Within ML-DFT (r2SCAN), Ca2MgMoH6 in Fm-3m is found to have a total (electronic + ionic) dielectric constant of 18.
CsRbO in R-3m was studied in ML-r2SCAN and r2SCAN+rVV10, where its total (electronic + ionic) dielectric constant equals 11.
Within ML-r2SCANh, BaY2Si8O20 in P-1 is found to have a total (electronic + ionic) dielectric constant of 7.
Within ML-DFT (r2SCAN), Na2Ge2O5 in P21/c is found to have a total (electronic + ionic) dielectric constant of 6.3.